Estimated by a model fitted to DFT

[surrogate HSE06] hafnium oxide (Pca2₁), C–Si complex (CHf–SiHf) (remark: shallow levels aren't counted): transition level below conduction band (+3/+2) = 5.39 eV
[ML-HSE06] 4H-silicon carbide, Ti–H complex (Ti_C–Hᵢ) (remark: shallow levels aren't counted): transition level above valence band (+2/+1) = 0.24 eV
[estimated HSE06] θ-alumina (C2/m), Ca–Ni complex (Ca_Al–Niᵢ) (remark: shallow levels aren't counted): transition level above valence band (0/-1) = 4.21 eV